Estimates from a network trained on simulations for possibly hypothetical materials.

Formula	Space group	Case	Functional	Remark	Result
SmHgW$_2$O$_8$	P-1	-	ML-r2SCAN and PBEsol+U	-	static dielectric constant 14
Zn(0001) on LiNbO3(11−20) (lithium niobate structure)	-	-	ML-r2SCAN+rVV10	this method failed a lab check	work of separation 0.5 J m⁻²
La$_4$Hf$_3$Zr$_{18}$BiSe$_{27}$	Cmc2$_1$	-	ML-r2SCAN meta-GGA	-	bulk elastic modulus 96 GPa
Ga$_2$SiS	I-42d	temperature: 300	ML-r2SCAN meta-GGA	-	lattice contribution to the thermal conductivity at 300 K (directional average, single isotope per element, r2SCAN + BTE) 13 W/m-K
amorphous Ta90Ba10 oxide	-	-	ML-r2SCAN+rVV10	a learned potential made the glass	density 7.4 g/cm^3
amorphous P-Al-O-N (cation ratio P:Al = 68:32, N/(N+O) = 0.1)	-	-	ML-r2SCAN meta-GGA	a learned potential made the glass	DC dielectric constant 4.9
EuErCuS3	Cmcm	-	ML-r2SCAN meta-GGA	-	electronic dielectric constant 7.4
Ba$_2$Sr$_4$Lu$_3$Nb$_3$O$_{18}$	Ima2	-	ML-r2SCAN meta-GGA	-	G 81 GPa